Neural-network predictions.

Crystal, Space group, Method, Theoretical density [g cm⁻³]
NiPdP2O7, C2, ML-HSE06 hybrid DFT, 4.4
Y5In3S, P63/mcm, ML-r2SCAN meta-GGA, 5.7